Estimates for ideal, clean interfaces

According to ML-r2SCAN+rVV10, the NaBr(100) (Fm-3m)/PbS(110) (Fm-3m) interface has a work of separation of 0.4 J m-2.

At the ML-r2SCAN+rVV10 level, TiAl(101) deposited on TiSi-terminated Mn5Si3-type Ti5Si3(10−11) (remark: this method has passed no lab check, and failed one on pairs that react) shows a work of separation of 3.2 J m-2.

At the ML-r2SCAN+rVV10 level, Cmcm HfGe2(010) on R-3m PdCoO2(01-12) shows a work of separation of 3 J m-2.

At the ML-r2SCAN+rVV10 level, the ZrIr3(100) (Pm-3m)/Pd(100) (Fm-3m) interface shows a work of separation of 5.6 J m-2.

At the ML-r2SCAN+rVV10 level, the Ag2GeS3(110) (Cmc21)/CsF(100) (Fm-3m) interface shows a work of separation of 0.3 J m-2.

According to ML-r2SCAN+rVV10, Pm-3m MgPd(110) on P63/mmc Mo2GaC(0001) has a work of separation of 3.5 J m-2.

According to ML-r2SCAN+rVV10, the ScAlN2(010) (Pmc21) [wurtzite (10-10)]/Mg2Sn(110) (Fm-3m) interface has a work of separation of 2.1 J m-2.

At the ML-r2SCAN+rVV10 level, P42/nmc ZrO2(101) on F-43m AgI(110) shows a work of separation of 0.4 J m-2.

According to ML-r2SCAN+rVV10, the Nb2Se(001) (C2/m)/MgWO4(110) (P2/c) interface (remark: this method failed a lab check: work of separation) has a work of separation of 0.8 J m-2.

At the ML-r2SCAN+rVV10 level, Fm-3m NiSi2(111) on R-3m RbTbSe2(0001) (remark: this method failed a lab check: work of separation) shows a work of separation of 0.3 J m-2.

According to ML-r2SCAN+rVV10, the Ca(110) (Fm-3m)/MoO2(100) (P42/mnm) interface has a work of separation of 2.8 J m-2.

According to ML-r2SCAN+rVV10, Ce(111) deposited on ZrO2-terminated cubic perovskite-type BaZrO3(001) (remark: this method failed a lab check: a work of adhesion's change between two substrates) has a work of separation of 1.6 J m-2.

At the ML-r2SCAN+rVV10 level, the Ti3InN(111) (Pm-3m)/SrTl(111) (Pm-3m) interface shows a work of separation of 2.2 J m-2.

According to ML-r2SCAN+rVV10, P63/mmc NiAs(10-10) on Fd-3m MgRh2O4(110) (remark: this method failed a lab check: work of separation) has a work of separation of 2.2 J m-2.

According to ML-r2SCAN+rVV10, Mg(0001) deposited on Ga2O3(100) (β-gallia type) (remark: this method failed a lab check: a work of adhesion's change between two substrates) has a work of separation of 0.7 J m-2.

According to ML-r2SCAN+rVV10, the TiSe2(0001) (P-3m1)/RbLaSe2(11-20) (R-3m) interface (remark: this method failed a lab check: work of separation) has a work of separation of 0.4 J m-2.